Estimated by a model fitted to DFT

| Crystal | System | Functional | Charge-conserving binding energy for Ba_Hf(-2) + Li_Hf(-3) → Ba_Hf–Li_Hf(-5) [eV] |
|---|---|---|---|
| m-HfO2 | nearest-neighbour pair of substitutional Ba on the Hf site and Li occupying one Hf site | estimated HSE06 | -0.52 |